# Properties predicted by machine learning for real and hypothetical materials

- YNi₄Cu (110) in F4̄3m: ML-DFT-r2SCAN energy of hydrogen adsorption with the regularized-restored SCAN (r²SCAN) functional -0.92 eV
- GaO₂ (011) in Pnma: ML-RPBE N adsorption energy (RPBE) 2.40 eV
- InAu8 in I4/mmm, (112) surface: ML-RPBE OH adsorption energy (RPBE) 0.80 eV
- Zr2ZnAs in P4/nmm, (110) surface: an ML model of the study of adsorption in HSE06+D4 (starting from r2SCAN's structures) energy of adsorption of sulfur from D4-corrected HSE06 -3.23 eV